Surrogate-model predictions (not calculations).

Ba<sub>2</sub>PtRh in R3m | ML-r²SCAN+rVV10 | incompressibility K: 19 GPa
Ba<sub>2</sub>O<sub>6</sub>PtZn in Fm-3m | ML-r2SCAN | longitudinal speed of sound: 5.3 km s⁻¹
Ag<sub>5</sub>PTi<sub>2</sub> in Pbam | ML-r2SCAN | ρλ product along the best axis: 19 ×10⁻¹⁶ Ω m²
GdLaOSe<sub>2</sub> in P4/nmm | ML-r²SCAN+rVV10 | energy separation between the two lowest conduction bands: 0.5 eV
O<sub>4</sub>SbZr in P-1 | ML-r²SCAN shifted to the HSE06 gap | direct absorption onset at α = 1 μm⁻¹: 3.7 eV
Ba<sub>2</sub>SbSn in I4mm | ML-r²SCAN+rVV10 | electrical resistivity times electron MFP: 58 ×10⁻¹⁶ Ω m²
Zn<sub>0.125</sub>Cd<sub>0.6875</sub>Mg<sub>0.1875</sub>S/GaP<sub>0.3125</sub>As<sub>0.6875</sub> heterostructure on a (001) AlAs substrate | ML-HSE06 + SOC | estimated bandgap of GaAs<sub>0.6875</sub>P<sub>0.3125</sub>: 1.5 eV
MnO<sub>8</sub>PdS<sub>2</sub> in P-3m1 | ML-r²SCAN+U | E(next same-spin CB) − E(lowest CB): 0.3 eV
As<sub>2</sub>CoO<sub>10</sub>Te<sub>2</sub> in Pmc2<sub>1</sub> | ML-r²SCAN+U | θ<sub>Debye</sub>: 470 K
Rh2Ag4Ga3Al in P-4m2 | ML-r2SCAN | R at λ = 633 nm: 58 %
Ta<sub>2</sub>GaC (0001)/cubic cadmium sulfide (111)A interface | ML-r²SCAN+rVV10 with HSE06 band edges (remark: this method failed a lab check) | p-type Schottky barrier height: 1.9 eV
CuGe<sub>4</sub>La<sub>2</sub>Ru in Amm2 | ML-r2SCAN | cohesive energy E<sub>c</sub>: 4.9 eV atom⁻¹